Values estimated by a neural network for known or invented materials (not simulated directly)

When RhPt3Mg4 (space group Pmmm) is calculated with ML-DFT (r2SCAN), the bulk elastic modulus is 141 GPa.
We ran ML-DFT (r2SCAN) on Al2InPd3Y3 (space group Fm-3m) and found that its bulk elastic modulus is 98 GPa.
When AgMnAs (space group P4/nmm) is calculated with ML-DFT (r2SCAN), the bulk elastic modulus is 74 GPa.
When Mn2ScWO6 (space group P1) is calculated with ML-r2SCAN+U, the bulk elastic modulus is 167 GPa.
When V2ZrBaO8 (space group P-3m1) is calculated with ML-r2SCAN+U, the bulk elastic modulus is 71 GPa.
We ran ML-r2SCAN+rVV10 on Sr3ScInSb4 (space group Pmn21) and found that its bulk elastic modulus is 37.3 GPa.
We ran ML-DFT (r2SCAN) on Pd23Sc3Mg2 (space group R-3m) and found that its bulk elastic modulus is 159 GPa.
When BaSO3 (space group P21/m) is calculated with ML-DFT (r2SCAN), the bulk elastic modulus is 56 GPa.